# Values estimated by a neural network for real and hypothetical materials

Q: What does an ML model of a learned potential give for aluminum-tantalum-germanium-sulfur glass (37 at.% Al, 6 at.% Ta, 14 at.% Ge and 43 at.% S)?
A: The ρ<sub>mass</sub> is 3.21 g/cc.

Task: estimate the ML-HSE06 result for a manganese-on-gallium substitution in hexagonal gallium nitride (space group P6<sub>3</sub>mc, No. 186) (remark: further charges may be stable).
Answer: (0/−1) level relative to the valence band maximum 1.62 eV

Task: estimate the ML-r2SCAN result for orthorhombic Cd<sub>2</sub>RhSr (space group Cmcm, No. 63).
Answer: estimated electronic band gap 0.00 eV

Task: estimate the ML-r²SCAN, quasi-harmonic to first order result for Mg4HgS5 (space group Cmc21).
Answer: r²SCAN orientation-averaged coefficient of linear thermal expansion at room temperature 5.0 10⁻⁶/K

Task: estimate the ML-r2SCAN result for Y4AgGe2Si3 (space group R-3m).
Answer: estimated electronic band gap 0.00 eV

Task: estimate the ML-HSE06 result for RbNpCl6 (space group R-3).
Answer: estimated electronic band gap 2.45 eV

Task: estimate the ML-r2SCAN result for Ni3ZnAs2 (space group P6/mmm).
Answer: estimated electronic band gap 0.00 eV

Q: What does ML-r²SCAN+rVV10 with HSE06 band edges give for N on S's site in SbZrS3 (space group R-3) (remark: further charges may be stable)?
A: The (0/−1) level relative to the valence band maximum is 0.02 eV.